Approximate values from a learned model for known or invented materials (not calculations):

Within ML-r2SCAN, PdGa7Cd5Zr4 (space group I4/mmm) is found to have a formation energy from the elements of -0.41 eV atom⁻¹. tungsten(VI) oxytetrachloride (WOCl4) (space group I4) was studied in ML-r²SCAN+U, where its formation energy from the elements equals -1.28 eV atom⁻¹. Within ML-HSEsol, In15YPo8Se16 (space group Cm) is found to have a formation energy from the elements of -0.58 eV atom⁻¹. Within ML-r²SCAN+U, Cu3TlO2 (space group R-3m) is found to have a formation energy from the elements of -0.53 eV atom⁻¹.